Within ML-HSE06 + spin-orbit coupling, the junction between GaAs and Al₀.₀₆₂₅Ga₀.₉₃₇₅P₀.₆₈₇₅Sb₀.₃₁₂₅ on a (001) InAs substrate (remark: this method failed a lab check) is found to have an Ev(first layer) - Ev(second layer) of -0.05 eV.
Within ML-r2SCAN+rVV10, the As (0001)–monolayer GaS interface is found to have an unrelaxed work of adhesion of 0.22 J m-2.
Within ML-r2SCAN meta-GGA, the titanium iron cobalt nitride TiFe₃Co₂N in P4/mmm is found to have an elastic shear modulus of 96 GPa.
the Nb-V-Mo compound NbV₂Mo in P4/mmm was studied in ML-r2SCAN meta-GGA, where its plasma frequency equals 6.61 eV.
Within ML-r2SCAN+U and HSE06, the nickel scandium oxide Ni₇Sc₂O₁₀ in P-1 is found to have an electronic dielectric constant of 4.64.
the yttrium aluminum silicide Y₃AlSi₅ in P-3 was studied in ML-r2SCAN meta-GGA, where its bulk elastic modulus equals 86 GPa.
the (110) Cs₃PSe₃ surface in C2/c was studied in ML-r2SCAN+rVV10, where its surface energy per unit area equals 0.26 J m-2.
the protactinium titanium gold fluoride PaTiAuF₈ in I4/mmm was studied in ML-r2SCAN meta-GGA, where its formation enthalpy equals -3.37 eV atom⁻¹.